Neural-network predictions (not simulated directly)

Crystal & Symmetry & System & Theory & Remark & Result \\
\hline
amorphous Nb55Al35La5Ga5 oxide & - & - & ML-r²SCAN+rVV10 & a learned potential made the glass & Young's modulus 90 GPa \\
CuRhO$_2$ & R-3m & $\mathrm{N_{O}}$ & ML-r²SCAN with HSE06 band edges & further charges may be stable & ε(−1/0) − E$_v$ 1.02 eV \\